Task: estimate the ML-r²SCAN+rVV10 result for C21H18Si [P-1].
Answer: energy of cohesion 5.20 eV/atom

Q: What does ML-r2SCAN give for Cu3Ir [Cmcm]?
A: The log-log slope of magnetic moment versus volume is 3.81.